| formula | symmetry | theory | estimated VBM–CBM gap [eV] |
|---|---|---|---|
| TeSeO4 | Ima2 | ML-r2SCAN+rVV10 | 3.41 |
| Mg<sub>26</sub>Ni<sub>27</sub>Zn | Pm-3m | ML-PBEsol | 0.00 |
| MnNb<sub>5</sub>V<sub>6</sub> | Immm | ML-r²SCAN | 0.00 |
| Ta12GaFeSi2P2C6 | R-3m | ML-r²SCAN | 0.00 |
| AsLaTe | I4/mmm | ML-r2SCAN+rVV10 | 0.00 |
| Rb<sub>2</sub>MgCr<sub>4</sub>O<sub>14</sub>·2H<sub>2</sub>O | P-1 | ML-r2SCAN+U | 3.07 |
| Au<sub>3</sub>BePo<sub>5</sub>Rb<sub>5</sub> | P1 | ML-r2SCANh | 2.03 |
| SrNi2P4 | P6222 | ML-r²SCAN | 0.00 |
| B<sub>3</sub>Ga<sub>4</sub>Ge<sub>4</sub> | P-43m | ML-r²SCAN | 0.00 |
| NaTa2Se4 | Imm2 | ML-r²SCAN | 0.00 |
| As<sub>3</sub>CdCr<sub>3</sub>O<sub>13</sub> | P2<sub>1</sub>/m | ML-r²SCAN | 1.79 |
| LaSF (lanthanum fluorosulfide) | Cmme | ML-r2SCAN+rVV10 | 2.10 |
| Ba8Nb9Rh2N7 | C2/m | ML-r2SCAN+rVV10 | 0.00 |
| FeIn<sub>3</sub>Sc<sub>8</sub> | P6<sub>3</sub>mc | ML-r²SCAN | 0.00 |
| BaY9Ge14Ru7Pt16 | I-4m2 | ML-r²SCAN | 0.00 |
| RhSn<sub>5</sub>Zr<sub>10</sub> | I422 | ML-r²SCAN | 0.00 |